Surrogate-model predictions

Q: What does surrogate HSE06 give for one S atom in place of a host N atom immediately neighbouring C occupying one Si site in β-Si3N4 (remark: shallow levels aren't counted)?
A: The (-1/-3) level measured from the valence band maximum is 4.89 eV.

Task: estimate the surrogate HSE06 result for W on the Ga site beside S substituting for O in crystalline InGaZnO4, with Ga and Zn ordered in rows.
Answer: binding energy, neutral complex from neutral partners 0.06 eV

Task: estimate the ML-HSE06 result for Re migration by the interstitial mechanism in BAs (F-43m) (zinc-blende, charge +1).
Answer: migration barrier 2.47 eV

Q: What does ML-predicted HSE06 give for the 1NN complex of the Mg_Zr substitutional defect with In occupying one Zr site in monoclinic ZrO2 (P21/c)?
A: The binding energy with the Fermi level at the host's own trapped hole's level is 0.6 eV.

Q: What does ML-predicted HSE06 give for Br at a site normally held by O paired with the Cu_i defect at nearest-neighbour distance in alpha-Al2O3 (R-3c)?
A: The energy lowering upon pairing, Br_O(+1) + Cu_i(+3) → Br_O–Cu_i(+4) is -0.73 eV.

Task: estimate the surrogate HSE06 result for the Ga_Zn-F_i complex in wurtzite ZnO (P63mc).
Answer: binding energy at E_F = mid-gap 0.64 eV

Task: estimate the ML-HSE06 result for interstitial Co next to interstitial Li in polar orthorhombic HfO2 (Pca21) (remark: shallow levels aren't counted).
Answer: ε(+1/0) measured down from the conduction band edge 1.33 eV

Task: estimate the surrogate HSE06 result for chlorine migration by the vacancy mechanism in C (Fd-3m) (diamond-cubic, on C's site, paired with a vacancy of C, charge +1).
Answer: hopping barrier for long-range diffusion 6.77 eV

Task: estimate the surrogate HSE06 result for a nearest-neighbor pair of a Re atom occupying an In site and As substituting for P in zinc-blende InP (F-43m) (remark: shallow levels aren't counted).
Answer: transition level above valence band (+1/0) 0.99 eV

Task: estimate the surrogate HSE06 result for a vacant O site beside As at an O site in hafnon, HfSiO4.
Answer: charge-conserving binding energy for As_O(+2) + v_O(+2) → As_O–v_O(+4) 0.09 eV

Q: What does ML-HSE06 give for P at a site normally held by Si paired with the Te-on-C substitution at nearest-neighbour distance in 4H-SiC?
A: The association energy for P_Si(+1) + Te_C(0) + 2 e⁻ → P_Si–Te_C(-1) is 0.91 eV.

Task: estimate the estimated HSE06 result for Lu on Ga's site next to a vacancy of P in zinc-blende GaP.
Answer: complex binding energy for total charge -2 1.08 eV

Q: What does ML-predicted HSE06 give for Na replacing a Ga atom next to Zn substituting for Ga in zinc-blende GaAs (remark: shallow levels aren't counted)?
A: The transition level below conduction band (-2/-3) is 0.6 eV.

Q: What does estimated HSE06 give for a Nb_Ga substitution paired with substitutional Nb on the Ga sublattice in wurtzite GaN (P63mc) (remark: shallow levels aren't counted)?
A: The E(+1/0) − E_VBM is 2.69 eV.

Q: What does estimated HSE06 give for the 1NN complex of one Ag atom in place of a host La atom with a single Mg atom replacing La in rhombohedral LaAlO3 (remark: shallow levels aren't counted)?
A: The 0/-1 level, VBM-referenced is 0.66 eV.

Task: estimate the ML-estimated HSE06 result for the F_O-Re_La complex in hexagonal La2O3 (remark: shallow levels aren't counted).
Answer: ε(+1/0) measured down from the conduction band edge 1.01 eV

Q: What does ML-predicted HSE06 give for Zr interstitial [+2] in rhombohedral LiTaO3?
A: The migration enthalpy is 2.28 eV.

Q: What does estimated HSE06 give for La in place of one Zr atom paired with a P atom occupying a Hf site in HfZrO4 (Pc) (an ordered alloy)?
A: The pair binding energy (La_Zr(-1) + P_Hf(+1) → La_Zr–P_Hf(0)) is 0.78 eV.

Task: estimate the ML-estimated HSE06 result for N on O's site next to interstitial C in tetragonal rutile SnO2.
Answer: binding energy for E_F pinned at the valence band's top -2.52 eV

Task: estimate the estimated HSE06 result for the C_In substitutional defect as a nearest neighbour of the Si_O substitutional defect in bixbyite In2O3 (Ia-3) (remark: shallow levels aren't counted).
Answer: +5/+3 ionization level above the VBM 1.53 eV

Task: estimate the ML-estimated HSE06 result for N on the O sublattice in the first coordination shell of Mo on the Sc sublattice in bixbyite Sc2O3.
Answer: binding energy (positive if they attract) (between neutral defects) 3.05 eV

Task: estimate the ML-HSE06 result for Sn at a Cd site next to a vacant Cd site in zinc-blende CdTe (remark: shallow levels aren't counted).
Answer: 0/-2 level relative to the VBM 1.42 eV

Q: What does surrogate HSE06 give for zirconium replacing a silicon atom beside an O_Si substitution in α-quartz SiO2 (remark: shallow levels aren't counted)?
A: The ε(0/-1) above the valence band maximum is 4.65 eV.

Task: estimate the surrogate HSE06 result for mobile interstitial I [+3] in anatase TiO2.
Answer: energy barrier for diffusion (excluding formation) 1.48 eV